Estimated by a model fitted to DFT

Compound & Method & Remark & Result \\
\hline
TiPtGe(100)/As₂Se₃(010) interface & estimated r²SCAN+rVV10 & - & work of separation (WoS) 1.1 J/m2 \\
CuAl₂(110)/Cu₃Sn(001) interface & estimated r²SCAN+rVV10 & - & work of separation (WoS) 2.05 J/m2 \\
TiSb₂(110)/hexagonal NbN(101̄0) interface & estimated r²SCAN+rVV10 & - & work of separation (WoS) 2.02 J/m2 \\
P42/mnm CoGa3(001) on Cmcm NiB(010) & estimated r²SCAN+rVV10 & - & work of separation (WoS) 2.7 J/m2 \\
Mo₅Si₃(110)/FePd(101) interface & estimated r²SCAN+rVV10 & - & work of separation (WoS) 3.8 J/m2 \\
Au(001) bonded to MoO₃(100) & estimated r²SCAN+rVV10 & this method failed a lab check: a work of adhesion's change between two substrates & interfacial cleavage energy 0.5 J/m2 \\
Cu₃Au(111) bonded to Ta-terminated Ta₂AlC(0001) & estimated r²SCAN+rVV10 & this method has passed no lab check, and failed one on pairs that react & interfacial cleavage energy 4.14 J/m2 \\
Fm-3m TiC(100) on Fd-3m LaMg2(100) & estimated r²SCAN+rVV10 & - & work of separation (WoS) 2.22 J/m2 \\
Pm-3m TiRe(110) on P6/mmm BaAg5(11-21) & estimated r²SCAN+rVV10 & - & work of separation (WoS) 2.56 J/m2 \\
ScGe(001)/rhombohedral LaAlO₃(112̄0) interface & estimated r²SCAN+rVV10 & this method failed a lab check: work of separation & work of separation (WoS) 1.65 J/m2 \\
IrO₂(101)/InS(010) interface & estimated r²SCAN+rVV10 & this method failed a lab check: work of separation & work of separation (WoS) 2.04 J/m2 \\
Zn(0001) on Li2O(111) (antifluorite structure) & estimated r²SCAN+rVV10 & this method failed a lab check: a work of adhesion's change between two substrates & interfacial cleavage energy 0.48 J/m2 \\
Zr₃Te(110)/TiAl(001) interface & estimated r²SCAN+rVV10 & - & work of separation (WoS) 4.01 J/m2 \\
C2/m CoGe(100) on C2/m CuAl(11-2) & estimated r²SCAN+rVV10 & - & work of separation (WoS) 3.15 J/m2 \\
ScPd₃(111)/Na(110) interface & estimated r²SCAN+rVV10 & - & work of separation (WoS) 1.53 J/m2 \\
YSi(111)/CaS(100) interface & estimated r²SCAN+rVV10 & this method failed a lab check: work of separation & work of separation (WoS) 0.61 J/m2 \\
FePt(001)/NbGa₃(001) interface & estimated r²SCAN+rVV10 & - & work of separation (WoS) 5.11 J/m2 \\
Cr₃C₂(001)/CdSiAs₂(101) interface & estimated r²SCAN+rVV10 & this method failed a lab check: work of separation & work of separation (WoS) 2.07 J/m2 \\
Rb₂O(111)/AlInP₂(001) [zincblende (100)] interface & estimated r²SCAN+rVV10 & - & work of separation (WoS) 0.93 J/m2 \\
Cu(111)/KNdTe₂(101̄1) interface & estimated r²SCAN+rVV10 & this method failed a lab check: work of separation & work of separation (WoS) 0.79 J/m2 \\
NdCd(100)/YbIn(111) interface & estimated r²SCAN+rVV10 & - & work of separation (WoS) 2.17 J/m2 \\
SmRh(100)/zinc-blende BN(110) interface & estimated r²SCAN+rVV10 & this method failed a lab check: work of separation & work of separation (WoS) 2.15 J/m2 \\
Pm-3m LuMg(100) on Pm-3m PrHg(110) & estimated r²SCAN+rVV10 & - & work of separation (WoS) 1.97 J/m2 \\
HfS₃(001)/Cr₂O₃(011̄2) interface & estimated r²SCAN+rVV10 & - & work of separation (WoS) 0.41 J/m2 \\